README: all listed values are machine-learned estimates of what the stated method would give and should not be cited as calculations or measurements. Some random noise has been added.

Checked the ML-predicted HSE06 neutral-state binding energy for an added Cu atom on top of the layer immediately neighbouring Co at a site normally held by Te in monolayer MoTe2 and got about 2.01 eV.
The entry for the B_Si substitutional defect located at the Si(001)/NbCr2 (relaxed from COD 1524739) boundary (remark: an idealized interface) records the ML-predicted r2SCAN energy of segregation (dopant at the optimal interface site minus dopant in the semiconductor) as -1.3 eV.
Our ML-predicted HSE06 estimate of the pair dissociation energy (energy needed to split the neutral pair into isolated neutral defects) for a single Br atom replacing O immediately neighbouring Pd substituting for Zn in ZnO (P63mc) is about 1.5 eV.
The ML-predicted r2SCAN data give the interface segregation energy (lowest-energy interface site minus semiconductor bulk site) for one Be atom in place of a host Si atom at the interface that SiGe(110) forms with Tl (remark: an idealized interface) as -0.84 eV.
Our ML-predicted r2SCAN estimate of the interfacial segregation energy for an extra F atom between lattice sites at the ZrGe/Ge(110) interface (remark: an idealized interface) is -1.3 eV.
Next is ScSi on SiGe(001) with one Mo atom in an interstitial position at the interface (remark: an idealized interface), where ML-predicted r2SCAN puts the best-site segregation energy at about -3.02 eV.
[ML-predicted r2SCAN] The interface segregation energy (referenced to the dopant inside the semiconductor, negative if the best interface site attracts it) for an interstitial F atom at the plane of contact between amorphous Ti0.8Zr0.2O2 and Ge(001) (remark: an idealized interface; a learned potential made the glass) is -0.91 eV.
For one Au atom in an interstitial position at the plane of contact between YSi and Ge(001) (remark: an idealized interface), the segregation energy (final minus initial energy as the dopant leaves the semiconductor interior for the best interface site) expected from ML-predicted r2SCAN is -2.4 eV.
[ML-predicted HSE06] The binding energy (separated minus paired, all defects neutral) for the Hf-on-Si substitution paired with an interstitial Au atom at nearest-neighbour distance in silicon is 2.60 eV.
